ML-HSE predicts that MgAl2Se4 (Pm) has an electronic contribution to the dielectric constant of 5.04.

ML-r²SCAN gives NbAl4 (I4/m) a G-modulus of 71 GPa.

ML-r2SCAN+rVV10 with HSE06 band edges predicts that the sodium iodide (100)/RuGe (100) heterojunction has a valence band lineup (NaI measured from RuGe) of -2.10 eV.

ML-r²SCAN gives the Al(N) alloy at 850 K a free energy of solute segregation to grain boundaries of -0.32 eV.

ML-r2SCAN+U predicts that Ba6Mn2RuO12 (C2/m) has a plasma energy ħω_p of 0.76 eV.

ML-r2SCAN+rVV10 predicts that non-crystalline B:H (92 at.% B and 8 at.% H, density 2.445 g/cm³) (remark: a learned potential made the glass) has a formation energy E_f of 0.23 eV per atom.

ML-r2SCAN+rVV10 predicts that Y3TaO7 (110) with a nickel monoboride (010) overlayer, fit 2 (remark: this method failed a lab check) has a work per unit area to separate the interface into two free surfaces of 1.25 J m⁻².

ML-r²SCAN gives Ca5Rh2Zn (I4/mcm) a plasma energy ħω_p of 2.54 eV.

ML-r2SCAN+rVV10 predicts that CaLaAu2Sb2 (P63/mmc) has a predicted band gap E_g of 0.00 eV.

ML-r²SCAN predicts that TiIrBi (P63/m) has a predicted band gap E_g of 0.04 eV.

ML-r²SCAN gives Nd3ScSb6S6(01-12) surface (R3) (remark: 4f levels left out) an E_vac − E_VBM of 4.62 eV.

ML-r²SCAN gives Sr3Os2Se8 (C2/m) a G-modulus of 15.5 GPa.

ML-r²SCAN predicts that HfTa2TiP4 (I-4m2) has a predicted band gap E_g of 0.00 eV.

ML-r²SCAN gives non-crystalline Zr–Sc–Hf–O–N (14.7 at.% Zr, 14.3 at.% Sc, 13 at.% Hf, 19.7 at.% O and 38.2 at.% N) (remark: a learned potential made the glass) a total dielectric constant (electronic + ionic) of 27.2.

ML-r2SCAN+rVV10 with HSE06 band edges predicts that the gold (100)/cubic cadmium selenide (110) contact (remark: this method failed a lab check) has a Schottky barrier to the conduction band of 0.17 eV.

ML-r2SCAN+U gives Mg7Co7B20O4 (R-3m) a bulk elastic modulus of 205 GPa.

ML-r²SCAN gives the gallium phosphide (001)–YNi3 interface an interfacial energy of -0.57 J m⁻².

ML-r²SCAN predicts that AgNaCa2W2Re2O16 (P2) has a bulk elastic modulus of 64 GPa.

ML-r2SCAN+rVV10 gives LiMgI3 (P21/m) a formation energy from the elements of -1.25 eV per atom.

ML-r²SCAN gives SrCu8W3S23(1 0 0) surface (P21/c) a surface energy σ of 0.16 J m⁻².

ML-r2SCAN+rVV10 with HSE06 band edges gives P63/m Nb3Se4(10-10) on Pbam PbZrO3(001) (remark: this method failed a lab check) a Schottky barrier to the conduction band of 0.52 eV.

ML-r2SCAN+rVV10 gives non-crystalline In–W–Zn–Sn–O (25.8 at.% In, 6.5 at.% W, 2.5 at.% Zn, 1.5 at.% Sn and 63.7 at.% O) (remark: a learned potential made the glass) a formation energy E_f of -1.89 eV per atom.

ML-r2SCAN+rVV10 with HSE06 band edges predicts that iridium oxide (110)/bismuth oxyiodide monolayer (remark: this method failed a lab check) has a Schottky barrier to the conduction band of 0.02 eV.

ML-HSE gives AlNbO4 (P2/c) a low-frequency dielectric constant of 21.5.

ML-r²SCAN predicts that Ta3Ag2O (Cmmm) has a G-modulus of 72 GPa.

ML-HSE06 + spin-orbit coupling gives the InGaAs (In content 18.75%)–GaAsP (P content 68.75%) heterointerface (substrate: GaAs(001)) (remark: this method failed a lab check) a conduction band lineup (GaAs0.3125P0.6875 measured from In0.1875Ga0.8125As) of 0.37 eV.

ML-r2SCAN+rVV10 predicts that SnIr2O7 (C2/c) has a formation energy from the elements of -1.10 eV per atom.

ML-r2SCAN+U predicts that Ba2UMoO6 (Fm-3m) has a hole effective mass of 2.05 mₑ.

ML-HSE gives Rb2US4 (I4/mmm) a predicted band gap E_g of 1.30 eV.

ML-r2SCAN and r2SCAN+rVV10 predicts that YCaScSe4 (Imma) has a low-frequency dielectric constant of 14.0.

ML-DD-RSH-CAM predicts that S_P in Ge2P2S6 (P21/c) (remark: further charges may be stable) has a (+1/0) donor level above the valence band of 1.50 eV.

ML-r2SCAN+rVV10 gives CdGe7As4P4 (R3) a predicted band gap E_g of 0.56 eV.